Machine-learning estimates (not first-principles results)

Task: estimate the ML-r²SCAN result for Ni2PdP (space group Pmm2).
Answer: E_f -0.42 eV per atom

Task: estimate the ML-r²SCAN+rVV10 with HSE06 band edges result for Mg3Sb2(0001) (P-3m1) on top of KI(100) (Fm-3m).
Answer: valence band offset (Mg3Sb2 relative to KI) 3.28 eV

Q: What does ML-HSE06 with spin–orbit coupling give for AlAs0.375Sb0.625/AlAs0.6875Sb0.3125 on In0.875Al0.125P(001) (remark: this method failed a lab check)?
A: The valence band offset (AlAs0.375Sb0.625 relative to AlAs0.6875Sb0.3125) is 0.33 eV.

Q: What does ML-r²SCAN give for Mg2MnIn3S8 (space group C2/m) (remark: without LO-TO splitting)?
A: The highest-frequency Γ mode without LO–TO splitting is 360 cm⁻¹.

Q: What does ML-r²SCAN+rVV10 with HSE06 band edges give for PbS(100) (Fm-3m) on top of AlGaAs2(001) (P-4m2) [zincblende (100)]?
A: The valence band offset (PbS relative to AlGaAs2) is -0.10 eV.

Task: estimate the ML-HSE result for rhodium diarsenide (RhAs2) (space group P2_1/c).
Answer: estimated VBM–CBM gap 0.71 eV

Q: What does an ML model of a dielectric-dependent hybrid with spin–orbit coupling give for the β-Ga2O3/β-(Al0.75Ga0.25)2O3 heterojunction (substrate: β-Ga2O3(001)) (remark: this method failed a lab check)?
A: The conduction band offset (β-Al1.5Ga0.5O3 relative to β-Ga2O3) is 1.26 eV.

Task: estimate the ML-r²SCAN+rVV10 result for BaRaBiBO6 (space group Pm-3m).
Answer: intraband plasma frequency 1.17 eV

Task: estimate the ML-r²SCAN+rVV10 result for ZrSi3S8 (space group P2_1) (at 300 K).
Answer: lattice thermal conductivity κ_pure of isotopically pure material 3.17 W/(m·K)

Q: What does ML-HSE give for Ca2NiF6 (space group P1)?
A: The estimated VBM–CBM gap is 6.29 eV.

Q: What does ML-r²SCAN give for a crystalline Ni3Tc electrode on a-ZrO2 (remark: a learned potential made the glass; this method failed a lab check)?
A: The effective work function is 4.42 eV.

Task: estimate the ML-r²SCAN+rVV10 result for a Sb(0001)/Na2O(111) (antifluorite structure) stack (remark: this method failed a lab check).
Answer: W_sep 0.32 J/m^2

Q: What does ML-r²SCAN give for the a-SiO2/a-HfO2 interface with Dy–Li oxide interlayer (cation ratio 75:25) (remark: a learned potential made the glass; this method failed a lab check; the HfO2 is largely crystalline)?
A: The Vth change is -0.568 V.

Q: What does ML-r²SCAN+rVV10 give for amorphous CrGeSiTe (atomic ratio Cr:Ge:Si:Te = 4:8:9:79) (remark: a learned potential made the glass)?
A: The Young modulus is 19.2 GPa.

Q: What does ML-r²SCAN give for Zn2BiSb3 (space group P2_12_12_1)?
A: The K0 is 44.2 GPa.

Q: What does ML-r²SCAN give for Au15PdGe4 (space group P4/mmm)?
A: The E_f is 0.09 eV per atom.

Q: What does ML-r²SCAN give for ScCu2Ga on ZnTe(110)?
A: The areal energy density of the interface is 0.00 J/m^2.

Q: What does ML-r²SCAN+rVV10 give for Be(0001) on SrF2(111) (fluorite structure) (remark: this method failed a lab check)?
A: The W_sep is 0.44 J/m^2.

Task: estimate the ML-r²SCAN+U result for Ca3FeGe2O8 (space group Pmc2_1).
Answer: rigidity modulus 42.7 GPa

Q: What does ML-HSE give for a N_Te center in ZnAlAsTe (space group R3m) (remark: further charges may be stable)?
A: The (0/-) charge transition level above the VBM is 0.04 eV.

Q: What does ML-r²SCAN+rVV10 with HSE06 band edges give for TlBr(100) (Pm-3m) on top of ZnO(11-20) (P6_3mc), fit 2?
A: The valence band offset (TlBr relative to ZnO) is 1.09 eV.

Q: What does ML-r²SCAN+rVV10 give for SrScNi10 (112) (space group Pmmm)?
A: The work function is 3.95 eV.

Task: estimate the ML-r²SCAN result for ordered CaZrGe1.75Si0.25O7 (011) (space group P1) (from the bulk band edges).
Answer: ionization potential 7.60 eV

Task: estimate the ML-r²SCAN result for a crystalline Pd3Hf electrode on a-Al2O3 (remark: a learned potential made the glass).
Answer: unrelaxed work of separation 2.44 J/m^2

Task: estimate the ML-r²SCAN+rVV10 result for the (001) surface of ScTaGe (space group P4/nmm).
Answer: work function 2.67 eV

Task: estimate the ML model of a learned potential result for amorphous GaGeSiTe (atomic ratio Ga:Ge:Si:Te = 22:19:19:40).
Answer: specific mass 4.82 g/cc

Task: estimate the ML-r²SCAN result for CoNb8Mo3O32 (space group P1).
Answer: optical dielectric constant 5.66

Q: What does ML-r²SCAN give for PdTi2O6 (space group P4_2/mnm)?
A: The K0 is 236 GPa.

Task: estimate the ML-r²SCAN result for Nb3Mo2Mn (space group Cmmm).
Answer: rigidity modulus 71 GPa

Task: estimate the ML-r²SCAN+U result for YMgV2BiF18 (space group R-3) (at 300 K).
Answer: lattice thermal conductivity κ_pure of isotopically pure material 0.88 W/(m·K)

Task: estimate the ML-r²SCAN result for the dilute limit of Cr doping in titanium (Ti) (space group P6/mmm).
Answer: solution energy relative to the elemental solute 0.61 eV

Task: estimate the ML-r²SCAN result for HfNb3B4 (space group Pmm2).
Answer: K0 251 GPa